- Ru4Sc6MgCa (P-1): ML-DFT-PBEsol shear modulus G 34.3 GPa